Surrogate-model predictions.

We ran ML-r2SCAN+rVV10 on AuSbP2Te6 (R-3, No. 148) and found that its B_0 is 26.0 GPa.
When Zr2NbAl6Ga6Mo3 (P3m1, No. 156) is calculated with ML-DFT-r2SCAN, the B_0 is 142 GPa.